Estimated by a model fitted to DFT

Crystal, Method, Remark, Work of separation W_sep [J/m^2]
cubic Al(110) on top of monoclinic ZrSe3(101), surrogate r2SCAN+rVV10, this method failed a lab check: work of separation, 1.1
cubic PdCu3(111) on top of trigonal PbSb2O6(11-20), surrogate r2SCAN+rVV10, this method failed a lab check: work of separation, 1.6